Rough figures, taken from calculations and perturbed at random.

If approximate HSE06 is used for a Zn vacancy defect neighboring a Si atom occupying a Zn lattice site (VZn–SiZn) in zincite (zinc monoxide), the resulting association energy for neutral defects (> 0 is attractive) is about 5.6 eV.
The work per unit area to separate the interface into two free surfaces obtained with approximate r2SCAN+rVV10 for InPO₄(011) [Cmcm] deposited on K₂S₃(010) [Cmc2₁] is 0.08 J/m².
The approximate r2SCAN prediction for the dopant energy difference (Si₀.₇₅Ge₀.₂₅ interior minus Si interior) of the Si₀.₇₅Ge₀.₂₅/Si(110) heterostructure with an interfacial Ge or Si atom replaced by N (1.19 x 10^14 cm^-2) (remark: another sort of site lies lower; the alloy is an ordered stand-in) is -0.31 eV.
Method: approximate r2SCAN; property: association energy for (Ti(Ga)-Zn(Ga))•• from Ti(Ga)• + Zn(Ga)• (> 0 is attractive); structure: a Zn atom occupying a Ga lattice site neighboring a Ti atom occupying a Ga lattice site (ZnGa–TiGa) in beta-gallium sesquioxide (C2/m); value: -0.42 eV.
Here the rigid work of separation for crystalline Ag3Ni on amorphous HfO2 (remark: a learned potential made the glass) is given by approximate r2SCAN as 0.99 J/m².
The value we adopt for the approximate r2SCAN transition level ε(0/-1) measured from the VBM of a Zn atom occupying an In lattice site neighboring antisite P on the In sublattice (ZnIn–PIn) in zinc blende indium monophosphide is about 0.44 eV.
The work per unit area to separate the interface into two free surfaces that approximate r2SCAN+rVV10 assigns to InAs(110) [F4̄3m] deposited on MoTe₂(0001) [P6₃/mmc] is about 0.6 J/m².
Question: For a Nb atom occupying a Mo lattice site neighboring a Cl atom occupying a S lattice site (NbMo–ClS) in 2H-moly disulfide (P6₃/mmc), what is the association energy for neutral defects (> 0 is attractive) in approximate HSE06? Answer: about 2.32 eV.
The approximate r2SCAN+rVV10 with HSE06 band edges prediction for the VBM of In₂Se₃-oct relative to arsenene of an arsenene/In2Se3-oct heterobilayer (remark: this method failed a lab check: barrier for holes) is about -0.83 eV.
Density functional theory with approximate HSE06 puts the association energy for neutral defects (> 0 is attractive) for a N atom occupying an O lattice site neighboring an Al atom occupying a Ti lattice site (NO–AlTi) in anatase (titanium(IV) oxide) (remark: the host may rearrange around Al_Ti–N_O(0)) at 1.53 eV.
The approximate r2SCAN three-dimensional diffusion barrier (upper limit) for Ti migration by the interstitial mechanism in La2O3 (P-3m1, hexagonal, charge +4) (remark: The lowest form's or the saddle's largest moves, in the smaller cell and then in HSE06, add up to over 0.8 Å, so HSE06's value is less sure) is about 1.98 eV.
The association energy for (Ca(Zr)-F(O))′ from Ca(Zr)′′ + F(O)• (> 0 is attractive) for Ca on Zr's site next to F on O's site in monoclinic ZrO2 (P21/c), according to approximate r2SCAN, is about 0.95 eV.
Applied to La on Al's site next to a vacancy of O in α-Al2O3 (R-3c) (remark: a lower state of La_Al–v_O(+3) may be missing), approximate HSE06 gives the transition level ε(+3/+2) measured from the VBM as about 0.2 eV.
In the approximate r2SCAN description of interstitial In (Inᵢ) diffusion in ordered ferroelectric Hf₀.₅Zr₀.₅O₂ (q=+1), the energy barrier for migration along [1 0 0] is about 1.3 eV.
